1. non-crystalline 51SiO2·34TiO2·15MgO: ML-r2SCAN+rVV10 (remark: a learned potential made the glass) density 2.87 g/cm³